Estimated by a model fitted to DFT

Within estimated r2SCAN+rVV10, P63/mmc Mg(10-10) on R-3m Sr3P2O8(0001) (remark: this method failed a lab check: work of separation) is found to have a work of separation of 0.41 J/m2.

Cu3Au-type PaIr3(100) on cubic RbCl(100) was studied in estimated r2SCAN+rVV10 (remark: this method failed a lab check: work of separation), where its work of separation equals 0.48 J/m2.

orthorhombic Ca3VN3(001) on hexagonal Li3As(0001) was studied in estimated r2SCAN+rVV10, where its work of separation equals 0.98 J/m2.

Within estimated r2SCAN+rVV10, orthorhombic TiSi(210) on trirutile MgTa2O6(101) (remark: this method failed a lab check: work of separation) is found to have a work of separation of 0.96 J/m2.

Within estimated r2SCAN+rVV10, delafossite PtCoO2(01-12) on orthorhombic RuAs2(010) (remark: this method failed a lab check: work of separation) is found to have a work of separation of 1.69 J/m2.

tetragonal TaO2(110) on hexagonal LaCu2(0001) was studied in estimated r2SCAN+rVV10, where its work of separation equals 2 J/m2.

α-cristobalite-type SiO2(111) covered by Na(110) was studied in estimated r2SCAN+rVV10 (remark: this method failed a lab check: a work of adhesion's change between two substrates), where its work of separation equals 1.14 J/m2.

Pmmn Cu3Al(100) on Pnma Ir2Si(010) was studied in estimated r2SCAN+rVV10, where its work of separation equals 3.86 J/m2.

Within estimated r2SCAN+rVV10, orthorhombic AgCuS(001) on hexagonal MgTe(10-10) is found to have a work of separation of 0.83 J/m2.

cubic TbHg(110) on cubic C(100) was studied in estimated r2SCAN+rVV10 (remark: this method failed a lab check: work of separation), where its work of separation equals 3.26 J/m2.

Within estimated r2SCAN+rVV10, cubic BaO(100) on cubic CuCl(110) is found to have a work of separation of 0.36 J/m2.

Within estimated r2SCAN+rVV10, rhombohedral KYS2(0001) on tetragonal BaTe2(112) is found to have a work of separation of 0.31 J/m2.

Within estimated r2SCAN+rVV10, cubic YMg(100) on tetragonal Sn(100) is found to have a work of separation of 2.33 J/m2.

cubic YZn(111) on zinc-blende AlSb(100) was studied in estimated r2SCAN+rVV10 (remark: this method failed a lab check: work of separation), where its work of separation equals 2.43 J/m2.

Within estimated r2SCAN+rVV10, D0a TaNi3(100) on rhombohedral Bi4Te3(10-14) (remark: this method failed a lab check: work of separation) is found to have a work of separation of 2.39 J/m2.

cubic Ge(111) on orthorhombic Pb3O4(110) was studied in estimated r2SCAN+rVV10, where its work of separation equals 1.04 J/m2.

cubic LaH2(110) on rhombohedral HgIn(10-14) was studied in estimated r2SCAN+rVV10, where its work of separation equals 1.48 J/m2.

CeO2(110) covered by Pb(111) was studied in estimated r2SCAN+rVV10 (remark: this method failed a lab check: a work of adhesion's change between two substrates), where its work of separation equals 0.92 J/m2.

Within estimated r2SCAN+rVV10, Fd-3m SrPd2(100) on Fd-3m YNi2(100) is found to have a work of separation of 2.5 J/m2.

MoB(110) covered by Rh(111) was studied in estimated r2SCAN+rVV10 (remark: this method has passed no lab check, and failed one on pairs that react), where its work of separation equals 4.65 J/m2.

Within estimated r2SCAN+rVV10, orthorhombic Ir2Si(010) on tetragonal AgAuF4(110) (remark: this method failed a lab check: work of separation) is found to have a work of separation of 1.6 J/m2.

Within estimated r2SCAN+rVV10, orthorhombic AlO2H(100) on rhombohedral TlSbTe2(01-12) is found to have a work of separation of 0.26 J/m2.

Within estimated r2SCAN+rVV10, c-BN(110) on orthorhombic Na2PtO2(001) is found to have a work of separation of 0.71 J/m2.

tetragonal TiAl(001) on hexagonal Tc(10-11) was studied in estimated r2SCAN+rVV10, where its work of separation equals 5.54 J/m2.